A fitted model's guesses for materials that may not exist (not calculations).

When Li on Mg's site in MgZnSe2 (space group Pmn21) is calculated with ML-r2SCAN+rVV10 with HSE06 band edges (remark: further charges may be stable), the transition level above valence band (0/-1) is 0.55 eV. We ran ML-r2SCAN+D3 on amorphous As19Al10Se56Te15 (remark: a learned potential made the glass) and found that its predicted gap without tail states is 1.39 eV. When tellurium-site phosphorus (PTe) in SrTe (strontium telluride) (space group No. 225) is calculated with ML-r2SCAN+rVV10 with HSE06 band edges (remark: further charges may be stable), the transition level above valence band (0/-1) is 0.80 eV. When interstitial H in RaAgP (space group P-62m) (in the growth that favours it most) is calculated with ML-r2SCAN with HSE06 band edges (remark: further charges may be stable), the formation energy with Fermi level in mid gap is 1.02 eV. When amorphous Ga44In42Hf10Sn4 oxide is calculated with ML-r2SCAN+rVV10 (remark: a learned potential made the glass), the density is 6.53 g/cm³. When oxygen hopping between interstitial positions in Sr2Mg2P4SO17 (space group No. 14) (ion charge: -2, path: the easiest) is calculated with ML-r2SCAN on a learned potential's paths, the migration barrier is 0.72 eV. We ran ML-r2SCAN+rVV10 on C15H13Ti3O2Se (space group No. 2) and found that its predicted band gap is 1.22 eV. We ran ML-r2SCAN+rVV10 with HSE06 band edges on a Zr(0001) contact to single-layer Sb2Te3 (remark: this method failed a lab check) and found that its electron barrier is -0.14 eV.